Q: What does ML-HSE06 hybrid DFT give for interstitial N in Lu3O3N [R-3m] (remark: further charges may be stable)?
A: The (0/-) level relative to the valence band maximum is 1.88 eV.

Q: What does ML-HSE06 hybrid DFT give for Mg incorporated on the In sublattice (MgIn) in AlIn3Sb4 [#215] (remark: further charges may be stable)?
A: The (0/-) level relative to the valence band maximum is 0.03 eV.

Task: estimate the ML-HSE06 hybrid DFT result for a vacancy on the Al sublattice (VAl) in AlGaNa2S4 [#82] (remark: further charges may be stable).
Answer: (0/-) level relative to the valence band maximum 1.71 eV

Task: estimate the ML-HSE06 hybrid DFT result for Al incorporated on the Zr sublattice (AlZr) in t-O2Zr (remark: further charges may be stable).
Answer: (0/-) level relative to the valence band maximum 1.02 eV

Task: estimate the ML-r2SCAN with HSE06 band edges result for Ni incorporated on the Zr sublattice (NiZr) in O8SiZr3 [#121] (remark: further charges may be stable).
Answer: (0/-) level relative to the valence band maximum 1.18 eV

Q: What does ML-r2SCAN with HSE06 band edges give for Fe incorporated on the Zn sublattice (FeZn) in O2SSeSr2Zn2 [#156] (remark: further charges may be stable)?
A: The (0/-) level relative to the valence band maximum is 3.15 eV.

Q: What does ML-HSE06 hybrid DFT give for Mn on Si's site in Ag2ZnSiTe4 [Pmn21] (remark: further charges may be stable)?
A: The (0/-) level relative to the valence band maximum is 0.15 eV.

Q: What does ML-r2SCAN with HSE06 band edges give for Ag incorporated on the La sublattice (AgLa) in AlLa2O6Sc [#14] (remark: further charges may be stable)?
A: The (0/-) level relative to the valence band maximum is 1.40 eV.

Q: What does ML-r2SCAN with HSE06 band edges give for Mg incorporated on the Y sublattice (MgY) in C3N6Y2 [#167] (remark: further charges may be stable)?
A: The (0/-) level relative to the valence band maximum is 1.24 eV.

Task: estimate the ML-r2SCAN+rVV10 with HSE06 band edges result for Sb on Ge's site in Ag2CdGeSe4 [I-42m] (remark: further charges may be stable).
Answer: (0/-) level relative to the valence band maximum 0.92 eV

Task: estimate the ML-r2SCAN with HSE06 band edges result for a vacancy on the Al sublattice (VAl) in Al14Cd11O32 [#5] (remark: further charges may be stable).
Answer: (0/-) level relative to the valence band maximum 1.88 eV

Task: estimate the ML-r2SCAN with HSE06 band edges result for Bi incorporated on the S sublattice (BiS) in CaS4Zn3 [#113] (remark: further charges may be stable).
Answer: (0/-) level relative to the valence band maximum 1.78 eV

Task: estimate the ML-r2SCAN with HSE06 band edges result for Ni incorporated on the Al sublattice (NiAl) in Al2AsP [#115] (remark: further charges may be stable).
Answer: (0/-) level relative to the valence band maximum 0.99 eV

Task: estimate the ML-HSE06 hybrid DFT result for Li incorporated on the Sr sublattice (LiSr) in CaP2SrZn [#36] (remark: further charges may be stable).
Answer: (0/-) level relative to the valence band maximum 0.01 eV

Q: What does ML-r2SCAN with HSE06 band edges give for Al incorporated on the P sublattice (AlP) in AsBePSi [#9] (remark: further charges may be stable)?
A: The (0/-) level relative to the valence band maximum is 0.90 eV.

Task: estimate the ML-r2SCAN with HSE06 band edges result for Te incorporated on the As sublattice (TeAs) in Ag4AsKSe4 [#9] (remark: further charges may be stable).
Answer: (0/-) level relative to the valence band maximum 0.87 eV